Rough figures, taken from calculations and perturbed at random

- rock-salt MgO, N on O's site next to a vacancy of O: approximate HSE06 (remark: N_O–v_O(+5) may not be converged) +5/+2 thermodynamic level below the CBM 5.95 eV
- HfSiO4 (I41/amd), nearest-neighbor pair of a vacant oxygen site and a missing hafnium atom: approximate HSE06 binding energy of the neutral pair 6.21 eV
- zinc-blende GaAs (F-43m), Cu substituting for Ga beside substitutional B on the Ga sublattice: approximate HSE06 stabilization energy of the pair in B_Ga(0) + Cu_Ga(-1) → B_Ga–Cu_Ga(-1) 0.11 eV
- zinc-blende AlAs, Be on Al's site next to Be on Al's site: approximate HSE06 energy of the 0/-1 transition above the valence band top 0.69 eV
- monoclinic HfO2, complex of the Y_Hf substitutional defect and one Ta atom in place of a host Hf atom at nearest-neighbour separation: approximate HSE06 binding energy (positive if they attract) (Ta_Hf(0) + Y_Hf(-1) → Ta_Hf–Y_Hf(-1)) 0.02 eV
- bulk hexagonal BN, N substituting for B paired with a B vacancy: approximate HSE06 (remark: v_B can rearrange into a lower defect) stabilization energy of the pair in N_B(0) + v_B(-2) → N_B–v_B(-2) 0.99 eV
- wurtzite GaN (P63mc), first-neighbour pair formed by the Mn_Ga substitutional defect and Cd at a site normally held by Ga: approximate HSE06 binding energy with pair and constituents neutral 1.52 eV
- monoclinic Ga2O3, Be_Ga-Zn_Ga pair: approximate HSE06 (remark: the host may rearrange around Be_Ga–Zn_Ga(+2)) binding energy (positive if they attract) (Be_Ga(+1) + Zn_Ga(+1) → Be_Ga–Zn_Ga(+2)) 0.47 eV
- rutile SnO2 (P42/mnm), nearest-neighbor pair of substitutional N on the O sublattice and In on the Sn site: approximate HSE06 (remark: at or just beyond a band edge in HSE06) -1/-2 level below the conduction band minimum -0.34 eV
- In2O3, interstitial Ar atom with charge 0, bixbyite: approximate HSE06 hopping barrier for long-range diffusion (in all three dimensions) 2.5 eV
- bixbyite Y2O3, F at a site normally held by O and an empty Y lattice site on neighbouring sites: approximate HSE06 (remark: the host may rearrange around F_O–v_Y(+2); the host may rearrange around F_O–v_Y(+1)) thermodynamic charge transition level (+2/+1) from the valence band 0.46 eV
- TaC (Fm-3m), O hopping via vacancies, rock-salt, on C's site, paired with a vacancy of C: approximate r2SCAN activation energy for migration (in all three dimensions) 3.22 eV
- BeO, Co on interstitial sites in charge state +1, wurtzite, unpaired electrons: 2: approximate r2SCAN migration barrier (within the (0 0 1) plane) 0.66 eV
- α-Al2O3, N on the O sublattice paired with Mg on the Al sublattice at nearest-neighbour distance: approximate HSE06 energy lowering upon pairing, Mg_Al(-1) + N_O(+1) → Mg_Al–N_O(0) 0.23 eV
- HfZrO4 (Pc), one Ga atom in place of a host Hf atom immediately neighbouring substitutional Al on the Zr site, an ordered alloy: approximate HSE06 (remark: the host may rearrange around Al_Zr–Ga_Hf(0)) binding energy (positive if they attract) (Al_Zr(0) + Ga_Hf(0) → Al_Zr–Ga_Hf(0)) 1.1 eV
- germanium, N on Ge's site next to Sn on Ge's site: approximate HSE06 +1/0 level, VBM-referenced 0.51 eV
- 4H-SiC (P63mc), Mg on the Si site next to substitutional Sc on the Si sublattice: approximate HSE06 ε(0/-1) above the valence band maximum 0.33 eV
- GeO2 (P42/mnm), interstitial palladium diffusion, rutile, charge 0: approximate r2SCAN migration barrier (along [0 0 1]) 0.22 eV
- diamond, P_C-C_i complex: approximate HSE06 binding energy (Fermi level at the valence band's top) -0.18 eV
- zircon-type ZrSiO4, vacancy of O next to a vacancy of Si: approximate HSE06 (remark: v_O–v_Si(+2) can rearrange into a lower defect; the host may rearrange around v_O–v_Si(+2); v_O–v_Si can rearrange into a lower defect; v_Si(0) can rearrange into a lower defect; the host may rearrange around v_Si(0); v_Si can rearrange into a lower defect) binding energy for E_F pinned at the valence band's top 2.82 eV
- InGaZnO4 (P2/m), nearest-neighbour configuration of one Hf atom in place of a host In atom and substitutional Sn on the Ga site, an ordered alloy: approximate HSE06 (remark: Hf_In–Sn_Ga(+2) can rearrange into a lower defect) neutral complex dissociation energy -0.16 eV
- NiSi2, substitutional Pt on the Ni sublattice diffusing with a Ni vacancy, fluorite-type: approximate r2SCAN (remark: In r2SCAN the search met a form with two or more host atoms on other elements' sites, 3.0 eV under the path's top; The r2SCAN search in 96 sites also met a path whose top is at only about 2.9 eV) rate-limiting migration barrier (in all three dimensions) 4.13 eV
- α-quartz SiO2 (P3221), Ga_Si-Zr_Si complex: approximate HSE06 E(0/-1) − E_VBM 1.86 eV
- Sc2O3, La substituting Sc and migrating via a Sc vacancy in charge state -3, bixbyite: approximate HSE06 kinetic barrier to long-range diffusion (in all three dimensions) 2.71 eV